Machine-learning estimates (not first-principles results)

CuNbSe2 (#2) was studied in ML-r2SCAN+rVV10, where its intraband plasma frequency equals 1.25 eV.

Within ML-r2SCAN+rVV10, tetragonal HgCdTe2 (112) [zincblende (110)] on half-Heusler YPtSb (110), lattice match 2 (remark: this method failed a lab check) is found to have a work per unit area to separate the interface into two free surfaces of 1.29 J/m2.

Ge vacancy in Ge7Si9 (P21/m) was studied in ML-r2SCAN with HSE06 band edges (remark: further charges may be stable), where its (1+/0) level relative to the valence band maximum equals 0.03 eV.

the interface between TaB2 and InGaP2 (110) was studied in ML-r2SCAN with HSE06 band edges (remark: this method failed a lab check), where its Schottky barrier Φn equals 0.65 eV.

ScBi9O15 (#43) was studied in ML-r2SCAN meta-GGA, where its bulk modulus B equals 48.1 GPa.

Within ML-RPBE, the (10-14) ordered Hf0.5Ti0.5N surface (#166) is found to have a C adsorption energy (RPBE) of 3.27 eV.

Sc2PbTe (#25) was studied in ML-r2SCAN+rVV10, where its estimated electronic band gap equals 0.00 eV.

Au3Ru on a-HfSiO4, with 7 O/nm² at the interface was studied in ML-r2SCAN meta-GGA (remark: a learned potential made the glass; this method failed a lab check), where its effective workfunction Φ_eff equals 6.30 eV.

The (001) surface of Sc4Mg3Nb (P4/mmm) was studied in ML-r2SCAN meta-GGA, where its surface energy γ equals 0.98 J/m2.

Within ML-r2SCAN+rVV10 with HSE06 band edges, Cu(001) on LaInO3(010) (orthorhombic perovskite structure) is found to have a Schottky barrier Φn of 2.00 eV.

Within ML-r2SCAN meta-GGA, the Ge_Cu–Cu_Ge double antisite in SrYCuGe4 (#166) (charge: 0) is found to have a formation energy of a close antisite pair of 0.97 eV.

Within ML-r2SCAN meta-GGA, Sr2Pt4AuZn3 (#12) is found to have an estimated electronic band gap of 0.00 eV.